{"compound": "monolayer Sb2Te3 on Cd(0001)", "method": "ML-r2SCAN+rVV10", "ideal work of separation (unrelaxed) [J/m^2]": 0.5}